Source of all values: a machine-learned model estimating the named method's output, not calculations or measurements. Some random noise has been added.

Next is Al substituting for Ge as a nearest neighbour of a single Ni atom replacing Ge in SiGe (F-43m), where ML-predicted HSE06 puts the neutral complex binding energy at about -0.2 eV.
The short answer is that the ML-predicted HSE06 binding energy of the added interstitial for the Hf interstitial held at the In4V complex in silicon (remark: all defects neutral) is 1.3 eV.
This section concerns Y on the Ge sublattice adjacent to one Nb atom in an interstitial position in germanium (remark: all defects neutral), whose binding energy in ML-predicted HSE06 is about 2.19 eV.
When Be substituting for Si adjacent to Na at a site normally held by Si in silicon is treated with ML-predicted HSE06, the binding energy (separated minus paired, all defects neutral) is 1.7 eV.
